According to ML-r2SCAN+rVV10 with HSE06 band edges, Pt3Sn(111)/Al2O3(01−12) (corundum type) has an electron barrier height of 4.56 eV.
At the ML-r2SCAN+rVV10 with HSE06 band edges level, Ag(001)/Ga2O3(100) (β-gallia type) shows an electron barrier height of 0.35 eV.
According to ML-r2SCAN+rVV10 with HSE06 band edges, Al(111)/β-YF3-type YF3(010) has an electron barrier height of 3.01 eV.
According to ML-r2SCAN+rVV10 with HSE06 band edges, Cd(0001)/X1 oxyorthosilicate-type La2SiO5(100) has an electron barrier height of 2.55 eV.
According to ML-r2SCAN+rVV10 with HSE06 band edges, La(001)/β-YF3-type YF3(010) has an electron barrier height of 2.35 eV.
According to ML-r2SCAN+rVV10 with HSE06 band edges, Bi(0001)/Hf-terminated orthorhombic perovskite-type SrHfO3(010) has an electron barrier height of 3.12 eV.
At the ML-r2SCAN+rVV10 with HSE06 band edges level, TiAl(101)/litharge-type SnO(001) shows an electron barrier height of -0.25 eV.
At the ML-r2SCAN+rVV10 with HSE06 band edges level, CuAu(101) on Al2O3(100) (β-gallia structure) shows an electron barrier height of 3.12 eV.